# Values estimated by a neural network for real and hypothetical materials (not simulated directly)

K6Ca3Pr2H18 (space group Pnma)
functional: ML-r²SCAN
remark: without LO-TO splitting
highest phonon wavenumber at q = 0 (without LO–TO splitting): 1366 1/cm

Ni2SbCuO6 (space group #14)
functional: ML-r²SCAN
remark: without LO-TO splitting
highest phonon wavenumber at q = 0 (without LO–TO splitting): 678 1/cm